Output of a DFT surrogate for real and hypothetical materials (not simulated directly):

We ran ML-r2SCAN with HSE06's shift on amorphous B50Ba50 oxide (remark: a learned potential made the glass; this method failed a lab check) and found that its estimated E$_{g}$ (Tauc) is 5.48 eV. We ran ML-r2SCAN with HSE06's shift on non-crystalline Al-Li-O-N (cation ratio Al:Li = 82:18, N/(N+O) = 0.41) (remark: a learned potential made the glass; this method failed a lab check) and found that its estimated E$_{g}$ (Tauc) is 4.35 eV.